All values below are estimates from a machine-learned model of what the named method would give, not calculations or measurements. Some random noise has been added.

The short answer is that the ML-predicted HSE06 binding energy for the 1NN complex of substitutional Si on the As site with one Br atom in place of a host As atom in InGaAs2 (P-4m2) (remark: all defects neutral) is 1.0 eV.
For the Hf5Ge3/Si(001) interface with a single vanadium interstitial (remark: an idealized interface), the ML-predicted r2SCAN dopant segregation energy (positive if the dopant prefers the semiconductor interior to every interface site) is about -2.6 eV.
Estimated trapping energy (energy released when the neutral cluster binds one more neutral interstitial) for a single AlV defect in Si after capturing a single Au interstitial (ML-predicted HSE06): 4.9 eV.
Method: ML-predicted r2SCAN; property: work of separation (relaxed, with the impurity staying on whichever surface gives the lower energy); structure: the Ag(001)/SnO2(110) (rutile structure) junction incorporating a sheet density of 1.3e15 O atoms per cm² (remark: not checked against measurements); value: 0.9 J/m2.
Density functional theory with ML-predicted r2SCAN+rVV10 puts the relaxed work of separation (cost per unit area of detaching the film, with the impurity on the more favourable face) for RuAl(110) on SrHfO3(001) (orthorhombic perovskite structure) with S at 0.62 monolayer coverage where the two meet (remark: this method failed a lab check: a work of adhesion's change between two substrates) at 0.34 J/m2.
The ML-predicted HSE06 prediction for the defect-pair binding energy (all species neutral, positive for attraction) of an extra Au atom between lattice sites paired with the Y-on-Cd substitution at nearest-neighbour distance in CdTe (F-43m) is about 1.1 eV.
Within the ML-predicted r2SCAN approximation, the interfacial work of separation (both surfaces relaxed, impurity retained by the one that binds it more strongly) for an interface holding S at an areal density of 12.2 nm^-2 between Mo(110) and Ti-ended tetragonal perovskite-type PbTiO3(100) (remark: not checked against measurements) takes the value about 0.1 J/m².
